Machine-learning estimates for known or invented materials:

[ML-DFT-HSE06] amorphous Si₀.₆₅Al₀.₂₇Sr₀.₀₈O₁.₇₈ (remark: a learned potential made the glass): estimated bandgap with tail states = 5.7 eV
[ML-r²SCAN+D3] amorphous S₀.₄₁Ge₀.₂₂As₀.₂Sb₀.₀₉Se₀.₀₈ (remark: a learned potential made the glass): estimated bandgap energy with band tails omitted = 1.7 eV
[ML-DFT-r2SCAN] amorphous Ta29Si28Mg27Al16 oxynitride with 40% N (remark: a learned potential made the glass): estimated bandgap with tail states = 2.7 eV
[ML-DFT-r2SCAN] amorphous Sb64Y26Sc10 oxynitride with 21% N (remark: a learned potential made the glass): estimated bandgap with tail states = 2.4 eV
[ML-DFT-HSE06] amorphous Ta₀.₅₄Te₀.₂₉La₀.₁₇O₂.₁₉ (remark: a learned potential made the glass): estimated bandgap with tail states = 4.2 eV
[ML-DFT-r2SCAN] amorphous Al₀.₇₂Sc₀.₂₂La₀.₀₆O₁.₅ (remark: a learned potential made the glass): estimated bandgap with tail states = 4.1 eV
[ML-r²SCAN+D3] amorphous As17S26Lu13Te38Se6 (remark: a learned potential made the glass): estimated bandgap energy with band tails omitted = 1.4 eV
[ML-DFT-HSE06] amorphous silicon yttrium scandium oxynitride (Y/(Si+Y+Sc) = 0.33, Sc/(Si+Y+Sc) = 0.17, N/(N+O) = 0.32) (remark: a learned potential made the glass): estimated bandgap with tail states = 4.3 eV
[ML-r²SCAN+D3] amorphous Se₀.₈₅S₀.₀₇Ga₀.₀₅Sb₀.₀₃ (remark: a learned potential made the glass): estimated bandgap energy with band tails omitted = 1.4 eV
[ML-DFT-HSE06] amorphous Y₀.₆₂Sc₀.₂₄Ge₀.₁₄O₁.₅₇ (remark: a learned potential made the glass): estimated bandgap with tail states = 4.9 eV
[ML-DFT-HSE06] amorphous Ge11Sb8Se81 (remark: a learned potential made the glass): estimated bandgap energy with band tails omitted = 2.1 eV
[ML-DFT-HSE06] amorphous Se-Si (10 at.% Si, balance Se) (remark: a learned potential made the glass): estimated bandgap energy with band tails omitted = 2.4 eV